Learned estimates of DFT results for known or invented materials (not simulated directly)

When an InAs/In0.625Al0.375As0.5625P0.4375 heterostructure, strained to In0.625Ga0.375As (001) is calculated with ML-HSE06+SOC (remark: this method failed a lab check), the electron barrier from the first layer into the second is 0.70 eV. We ran ML-r²SCAN+U on CsCr2OsO6 (P312) and found that its mean electron effective mass is 9.3 electron masses.